Calculated results with some random noise added

α-Al2O3, Hf_Al-La_Al complex | approximate HSE06 (remark: Hf_Al–La_Al(+3) may not be converged) | fixed-charge binding energy (q = +3) -0.33 eV
β-Ga2O3, nearest-neighbor pair of tin replacing a gallium atom and magnesium replacing a gallium atom | approximate HSE06 | binding energy for E_F pinned at the host's own trapped hole's level -0.19 eV
o-HfO2 [Pca21], C replacing an O atom next to Ti replacing a Hf atom | approximate HSE06 | binding energy of the pair in charge state +2 2.32 eV
wurtzite GaN [P63mc], Li substituting for Ga directly beside As at a site normally held by N | approximate HSE06 (remark: As_N–Li_Ga can rearrange into a lower defect) | 0/-1 thermodynamic level below the CBM 2.37 eV
silicon, Pt substituting for Si immediately neighbouring Sb substituting for Si | approximate HSE06 | (+1/0) level measured from the valence band maximum 0.63 eV
monoclinic ZrO2, O interstitial in the first coordination shell of the O_i defect | approximate HSE06 (remark: O_i–O_i(0) is lower with its parts further apart) | binding energy (positive if they attract) (between neutral defects) -0.16 eV
4H-SiC, Ga on Si's site next to Mg on Si's site | approximate HSE06 | -1/-2 ionization level above the VBM 1.32 eV
zinc-blende GaAs, Sn occupying one Ga site next to a vacant As site | approximate HSE06 (remark: Sn_Ga–v_As(-1) can rearrange into a lower defect; Sn_Ga–v_As can rearrange into a lower defect) | 0/-1 charge-state transition energy above the VBM 0.67 eV
Hf0.5Zr0.5O2 in hafnia's polar orthorhombic form, with Hf and Zr in alternate (001) planes, Sr_Hf-Y_Zr complex | approximate HSE06 (remark: the host may rearrange around Sr_Hf–Y_Zr(+1); the host may rearrange around Sr_Hf(+2)) | energy gain upon Sr_Hf(+2) + Y_Zr(-1) → Sr_Hf–Y_Zr(+1) 0.03 eV
α-quartz SiO2 [P3221], Ga on Si's site next to P on Si's site | approximate HSE06 | binding energy for Ga_Si(-1) + P_Si(+1) → Ga_Si–P_Si(0) 1.31 eV
In0.5Ga0.5As, with In and Ga in alternate (001) planes (the real alloy is mostly random), Sn on In's site next to Sn on In's site | approximate HSE06 (remark: Sn_In–Sn_In(+2) can rearrange into a lower defect) | binding energy (positive if they attract) (Sn_In(+1) + Sn_In(+1) → Sn_In–Sn_In(+2)) -0.15 eV
zinc-blende SiGe, empty Si lattice site directly beside an interstitial H atom, an ordered alloy | approximate HSE06 | transition level below conduction band (-2/-3) 0.13 eV
hexagonal BN, C_N-V_B pair | approximate HSE06 (remark: C_N–v_B(+1) can rearrange into a lower defect; C_N–v_B can rearrange into a lower defect) | +1/-1 transition level relative to the CBM (downward) 2.85 eV
hafnon (HfSiO4), B on Si's site next to N on O's site | approximate HSE06 (remark: B_Si–N_O(+1) has rearranged away from the named sites) | thermodynamic +3/+1 level above the valence band 1.91 eV
wurtzite AlN, nearest-neighbor pair of a vacancy on the N site and a B atom occupying an Al site | approximate HSE06 (remark: B_Al–v_N can rearrange into a lower defect) | binding energy of the +1 complex 1.41 eV
wurtzite ZnO [P63mc], nearest-neighbour pair of N substituting for O and S occupying one O site | approximate HSE06 (remark: N_O–S_O(+4) may not be converged; N_O–S_O can rearrange into a lower defect; the host may rearrange around N_O(+3)) | fixed-charge binding energy for N_O(+3) + S_O(0) + h⁺ → N_O–S_O(+4) 0.38 eV